Machine-learning estimates, not calculations

Calculations on a nearest-neighbor pair of interstitial K and Y on the Ga site in monoclinic Ga2O3 with ML-HSE06 yield a binding energy when E_F lies at the conduction band's bottom of 0.1 eV.